# Learned estimates of DFT results for materials that may not exist (not first-principles results)

- monoclinic HfTe$_3$(001)/monoclinic AlGa$_3$N$_4$(010) [wurtzite (11-20)]: ML-r2SCAN+rVV10 with HSE06 band edges (remark: this method failed a lab check) Φ$_{Bn}$ 2.52 eV
- cubic Laves phase HfMo$_2$(110)/tetragonal Pr$_2$O$_2$Te(101): ML-r2SCAN+rVV10 with HSE06 band edges (remark: this method failed a lab check; 4f levels left out) Φ$_{Bn}$ 0.54 eV
- orthorhombic ZrSi(010)/cubic CdS(111)A: ML-r2SCAN+rVV10 with HSE06 band edges (remark: this method failed a lab check) Φ$_{Bn}$ 0.40 eV
- pyrochlore Bi$_2$Ru$_2$O$_7$(111)/cubic GaP(110): ML-r2SCAN+rVV10 with HSE06 band edges (remark: this method failed a lab check) Φ$_{Bn}$ 1.29 eV
- P21/m MoTe2(001) on R-3m KHoS2(10-14): ML-r2SCAN+rVV10 with HSE06 band edges (remark: this method failed a lab check; 4f levels left out) Φ$_{Bn}$ 2.29 eV
- rhombohedral Zr$_3$O(0001)/cubic GaAs(110): ML-r2SCAN+rVV10 with HSE06 band edges (remark: this method failed a lab check) Φ$_{Bn}$ 0.53 eV
- TaN(11$\bar{2}$0) (P$\bar{6}$2m)/trirutile ZnSb$_2$O$_6$(100): ML-r2SCAN+rVV10 with HSE06 band edges (remark: this method failed a lab check) Φ$_{Bn}$ -0.11 eV
- P63/mmc Ru(0001) on R-3m La2GeI2(0001): ML-r2SCAN+rVV10 with HSE06 band edges (remark: this method failed a lab check) Φ$_{Bn}$ -0.10 eV
- Fm-3m Au(110) on I-42d CdSnP2(101), fit 3: ML-r2SCAN+rVV10 with HSE06 band edges (remark: this method failed a lab check) Φ$_{Bn}$ 0.59 eV
- tetragonal TaO$_2$(110)/rhombohedral GeTe(11$\bar{2}$0): ML-r2SCAN+rVV10 with HSE06 band edges (remark: this method failed a lab check) Φ$_{Bn}$ 0.45 eV
- α-Al(100)/rhombohedral MgPSe$_3$(0001): ML-r2SCAN+rVV10 with HSE06 band edges (remark: this method failed a lab check) Φ$_{Bn}$ 1.37 eV
- cubic LaSe(100)/cubic SrO(100): ML-r2SCAN+rVV10 with HSE06 band edges (remark: this method failed a lab check) Φ$_{Bn}$ 0.60 eV
- pyrochlore Bi$_2$Ir$_2$O$_7$(111)/γ-Sr$_2$GeSe$_4$(010): ML-r2SCAN+rVV10 with HSE06 band edges (remark: this method failed a lab check) Φ$_{Bn}$ 1.10 eV
- hexagonal C(0001)/monoclinic SrBi$_2$O$_4$(100): ML-r2SCAN+rVV10 with HSE06 band edges (remark: this method failed a lab check) Φ$_{Bn}$ 2.60 eV
- tetragonal Nb$_5$Si$_3$(100)/hexagonal GaN(11$\bar{2}$0): ML-r2SCAN+rVV10 with HSE06 band edges (remark: this method failed a lab check) Φ$_{Bn}$ 0.99 eV
- α-Ta(110)/orthorhombic Sr$_2$Ta$_2$O$_7$(010): ML-r2SCAN+rVV10 with HSE06 band edges (remark: this method failed a lab check) Φ$_{Bn}$ -0.08 eV
- B2 HoMg(110)/cubic AlSb(110), fit 2: ML-r2SCAN+rVV10 with HSE06 band edges (remark: this method failed a lab check; 4f levels left out) Φ$_{Bn}$ 0.77 eV
- trigonal Sc$_2$C(01$\bar{1}$1)/apatite Ca$_5$P$_3$O$_{12}$F(0001): ML-r2SCAN+rVV10 with HSE06 band edges (remark: this method failed a lab check) Φ$_{Bn}$ 2.03 eV
- rock-salt PaN(111)/tetragonal SnO$_2$(110): ML-r2SCAN+rVV10 with HSE06 band edges (remark: this method failed a lab check) Φ$_{Bn}$ -0.65 eV
- orthorhombic NiSi(011)/cubic RbBr(100): ML-r2SCAN+rVV10 with HSE06 band edges (remark: this method failed a lab check) Φ$_{Bn}$ 2.17 eV
- CsCl-type SmRh(110)/tetragonal HgCdTe$_2$(112) [zincblende (110)]: ML-r2SCAN+rVV10 with HSE06 band edges (remark: this method failed a lab check; 4f levels left out) Φ$_{Bn}$ -0.44 eV
- hexagonal MoC(11$\bar{2}$0)/hexagonal InGaO$_3$(10$\bar{1}$0): ML-r2SCAN+rVV10 with HSE06 band edges (remark: this method failed a lab check) Φ$_{Bn}$ 0.15 eV
- orthorhombic Pd$_2$B(110)/cubic Cs$_2$PbCl$_6$(111): ML-r2SCAN+rVV10 with HSE06 band edges (remark: this method failed a lab check) Φ$_{Bn}$ 0.01 eV
- orthorhombic SrSn(010)/orthorhombic RuAs$_2$(010): ML-r2SCAN+rVV10 with HSE06 band edges (remark: this method failed a lab check) Φ$_{Bn}$ 0.02 eV